Output of a DFT surrogate for possibly hypothetical materials

ML-r2SCAN gives the (001) surface of SnAgP (I-4c2) an E$_{vac}$ − E$_{VBM}$ of 4.58 eV. ML-RPBE predicts that the (110) facet of tetragonal copper indium disulfide (CuInS$_2$) (I-42d) has a RPBE E$_{ad}$(CO) of -0.45 eV. ML-HSE06 on a learned potential's paths predicts that Y vacancy diffusion in tetragonal yttrium vanadate (YVO$_4$) (I4$_1$/a) (ion charge: 3, path: the easiest) has a migration barrier of 2.81 eV. ML-r2SCAN predicts that Pt$_3$Ga on a-Al$_2$O$_3$ (remark: a learned potential made the glass; this method failed a lab check) has an effective work function of the metal on the dielectric of 5.01 eV. ML-r2SCAN predicts that trigonal Al$_6$ZnCo$_2$As$_2$O$_{19}$ (P3$_1$) has an ε$_s$ of 12.5. ML-r2SCAN+rVV10 gives monoclinic Na$_3$BiNp$_2$Te$_6$ (C2/m) an effective mass (holes) of 2.19 m_e. ML-r2SCAN+rVV10 predicts that AgGaTe2 (I-42d) has an effective mass of electrons of 0.082 m_e. ML-r2SCAN+rVV10 gives amorphous Hf33H42B25 at 1.761 g/cm³ (remark: a learned potential made the glass) a tensile modulus of 132 GPa. ML-r2SCAN predicts that the (100) surface of Mn3La (Pm-3n) has a vacuum work function of 2.99 eV. ML-r2SCAN+U predicts that trigonal CrFe$_2$Te$_2$PdO$_{12}$ (P-31c) has an effective mass (holes) of 5.3 m_e. an ML model of a learned potential predicts that amorphous Se-Si (30 at.% Si, balance Se) has a dens. of 3.08 g/cm3. ML-r2SCAN+rVV10 predicts that Im-3m Na(100) on I4/mcm Ta2Si(101) (remark: this method failed a lab check) has a W$_{sep}$ of 1.26 J/m2. ML-r2SCAN gives Rh solute in Cu at 650 K a free energy change per solute atom on segregation from the bulk to grain boundaries of -0.13 eV. ML-r2SCAN+rVV10 predicts that monoclinic BiSc$_2$AlTe$_5$ (Pm) has an enthalpy of formation of -0.93 eV/atom. ML-r2SCAN+U predicts that NiCr2O4 (Ima2) (remark: without LO-TO splitting) has a highest-frequency Γ mode without LO–TO splitting of 692 1/cm. ML-r2SCAN+rVV10 predicts that amorphous silicon boron calcium oxynitride (Si$_{0.8}$B$_{0.15}$Ca$_{0.05}$O$_{1.711}$N$_{0.109}$) (remark: a learned potential made the glass) has a formation energy per atom (E$_{form}$) of -2.78 eV/atom. ML-r2SCAN+rVV10 gives bilayer In2S5 (remark: this method failed a lab check) a work of separation W$_{sep}$ of 0.380 J/m2. ML-r2SCAN with HSE06's shift gives amorphous Te$_{0.38}$Ga$_{0.26}$Se$_{0.2}$S$_{0.16}$ (remark: a learned potential made the glass; this method failed a lab check) a predicted optical gap E$_{opt}$ from Tauc extrapolation of 0.84 eV. ML-r2SCAN+rVV10 predicts that the (100) facet of monoclinic K$_2$AuAsS$_4$ (P2$_1$/m) has an E$_{vac}$ − E$_{VBM}$ of 4.95 eV. ML-r2SCAN+rVV10 gives the (1-21) facet of triclinic Rb$_3$CdCl$_5$ (P1) a specific surface energy of 0.26 J/m2. ML-r2SCAN gives Sr6PtAg2 (C2/m) an enthalpy of formation of -0.32 eV/atom. ML-HSE06 with spin–orbit coupling gives the interface of AlGaSb (43.75% Al) with In$_{0.5625}$Al$_{0.1875}$Ga$_{0.25}$As on a (001) Al$_{0.875}$Ga$_{0.125}$Sb substrate (remark: this method failed a lab check) an E$_c$(In$_{0.5625}$Al$_{0.1875}$Ga$_{0.25}$As) - E$_c$(Al$_{0.4375}$Ga$_{0.5625}$Sb) of -1.02 eV. ML-r2SCAN predicts that the (10-1) surface of Ba3PF3 (P21/m) (from the bulk band edges) has an E$_{vac}$ − E$_{VBM}$ of 2.61 eV. ML-r2SCAN gives triclinic ordered AuInSe$_{1.5}$S$_{0.5}$ (P1) an optical dielectric constant calculated with r2SCAN of 7.19. ML-r2SCAN+rVV10 gives Rb2Nb2Br7O2F (R3) an effective mass (holes) of 3.9 m_e. ML-r2SCAN gives the (0001) surface of LaBaCo2 (R3m) a specific surface energy of 0.28 J/m2. ML-r2SCAN gives RbBa2GeO4F (I4/mcm) a high-frequency relative permittivity of 3.15. ML-r2SCAN gives VRuO4 (Cmmm) a predicted E$_{gap}$ of 0.00 eV. ML-RPBE predicts that the (115) facet of tetragonal Fe$_3$Ga$_7$ (P-4m2) has a ΔE_H (RPBE) of -0.34 eV. ML-r2SCAN gives trigonal Sr$_2$Ni$_2$Cu (P-3m1) a resistivity ρ at 300 K of 12.7 μΩ cm. ML-r2SCAN+rVV10 gives amorphous Te$_{0.5}$S$_{0.43}$Sn$_{0.04}$Si$_{0.03}$ (remark: a learned potential made the glass) a tensile modulus of 17.4 GPa. ML-r2SCAN+rVV10 with HSE06 band edges gives the CaTiO$_3$(010)/BaSnO$_3$(110) interface, lattice match 2 an E$_v$(CaTiO$_3$) - E$_v$(BaSnO$_3$) of 0.19 eV.